Machine-learning estimates for materials that may not exist (not calculations):

We ran ML-r2SCAN on Al₄Rh₅Zr in P4/mmm and found that its elastic constant (C11) is 356 GPa.